Bi₄Ge₃O₂₄Ta₄Zr (10-10) (No. 163), from the bulk band edges by ML-r²SCAN => ionization potential 6.6 eV
Y7NpV7O30 (P-1), (100) surface, from the bulk band edges by ML-r²SCAN => ionization potential 6.4 eV
AlCl₆LiNa₂ (10-1) (No. 14), from the bulk band edges by ML-HSE06 => ionization potential 8.7 eV
TaCd6As3O16 (P42/mmc), (201) surface, from the bulk band edges by ML-r²SCAN => ionization potential 6.9 eV